# Approximate values from a learned model (not first-principles results)

## GaAs(001) covered by OsO$_{2}$
ML-r2SCAN with HSE06 band edges results
remark: this method failed a lab check
electron barrier: 0.8 eV

## 4H-SiC(000$\bar{1}$) covered by YZn
ML-r2SCAN with HSE06 band edges results
remark: this method failed a lab check
electron barrier: 2.1 eV

## α-Ga$_{2}$O$_{3}$(0001) covered by PtGe
ML-r2SCAN with HSE06 band edges results
remark: this method failed a lab check
electron barrier: 1.4 eV

## diamond(111) covered by V$_{3}$Ir
ML-r2SCAN with HSE06 band edges results
remark: this method failed a lab check
electron barrier: 3.9 eV

## GaAs(110) covered by ZrBi
ML-r2SCAN with HSE06 band edges results
remark: this method failed a lab check
electron barrier: 0.5 eV

## Si(001) covered by Ni$_{2}$B, with Ti segregation
ML-r2SCAN with HSE06 band edges results
remark: this method failed a lab check
electron barrier: 0.5 eV

## CdTe(001) covered by ScPd$_{3}$
ML-r2SCAN with HSE06 band edges results
remark: this method failed a lab check
electron barrier: 0.3 eV

## β-Ga$_{2}$O$_{3}$(100) covered by PtPb$_{4}$
ML-r2SCAN with HSE06 band edges results
remark: this method failed a lab check
electron barrier: 0.4 eV

## 3C-SiC(110) covered by La$_{2}$Sb
ML-r2SCAN with HSE06 band edges results
remark: this method failed a lab check
electron barrier: 0.6 eV

## 3C-SiC(110) covered by CaGe
ML-r2SCAN with HSE06 band edges results
remark: this method failed a lab check
electron barrier: 0.6 eV

## Ge(111) covered by RhGe
ML-r2SCAN with HSE06 band edges results
remark: this method failed a lab check
electron barrier: 0.7 eV

## Re3B on O-terminated diamond(001)
ML-r2SCAN with HSE06 band edges results
remark: this method failed a lab check
electron barrier: 3.1 eV